Task: estimate the ML-r²SCAN+rVV10 result for a C₇Si₁₂(01-1) slab (space group P-1, no. 2).
Answer: ionization potential 5.0 eV

Task: estimate the ML-r²SCAN result for a GaCo₂N₃(010) slab (space group Cmc2₁, no. 36).
Answer: ionization potential 5.0 eV